Estimates from a network trained on simulations for real and hypothetical materials (not first-principles results).

- interface between rhodium(111) and β-gallia-structured gallium oxide (100): ML-r2SCAN+rVV10 with HSE06 band edges Schottky barrier to the conduction band 0.79 eV
- HfPdAl (space group P-62m): ML-r²SCAN Drude plasma energy ħΩ_p 3.07 eV
- interface between tungsten(110) and tungsten trioxide (001): ML-r2SCAN+rVV10 with HSE06 band edges Schottky barrier to the conduction band 0.04 eV
- MoIr contact on In2AsP(001): ML-r²SCAN interface energy 0.99 J/m²
- Ag (silver) (space group P63/mmc), dilute Al solute: ML-r²SCAN solution energy referenced to the solute's elemental chemical potential -0.16 eV
- CsBi2O6 (space group P42/mnm): ML-r²SCAN heat of formation -0.93 eV atom⁻¹
- AlSb (aluminum antimonide) (space group F-43m), Bi dopant on a Sb site (BiSb): ML-HSE06 (remark: further charges may be stable) (0/-1) defect level above the top of the valence band 1.56 eV
- Rb2Mg7Sn2As8(001) (space group P-4m2): ML-r2SCAN+rVV10 ionization potential 1.80 eV
- amorphous titanium hafnium lanthanum oxide (Hf/(Ti+Hf+La) = 0.26, La/(Ti+Hf+La) = 0.16): ML-r2SCAN+rVV10 (remark: a learned potential made the glass) energy of formation -3.52 eV atom⁻¹
- Y3CuTe5 (space group Cm): ML-HSE06 estimated bandgap 0.88 eV
- P-3m1 CaO2H2(0001) on Fm-3m PbTe(111): ML-r2SCAN+rVV10 with HSE06 band edges valence band offset (film relative to the substrate) -2.97 eV
- KNiBr3(10-10) (space group P63/mmc), from the bulk band edges: ML-HSE06 ionization potential 6.40 eV
- Zr2AlV3Mo3Au(100) (space group P4/mmm): ML-r2SCAN+rVV10 surface formation energy 2.48 J/m²
- amorphous tantalum magnesium aluminum oxide (Ta0.76Mg0.15Al0.09O2.185): ML-r2SCAN+rVV10 (remark: a learned potential made the glass) modulus of elasticity in tension 98 GPa
- phosphorus in aluminum at 750 K: ML-r²SCAN Gibbs energy of GB segregation -0.57 eV
- Ca6N3ClH2 (space group C2/m): ML-r²SCAN shear modulus μ 38.1 GPa